Surrogate-model predictions

Crystal	Functional	Remark	Work per unit area to separate the interface into two free surfaces [J/m^2]
monoclinic Co2Al9(001)/B3 AlSb(100)	ML-estimated r2SCAN+rVV10	this method failed a lab check: work of separation	2.34
face-centered cubic Rh(111)/orthorhombic SrSn(010)	ML-estimated r2SCAN+rVV10	-	2.18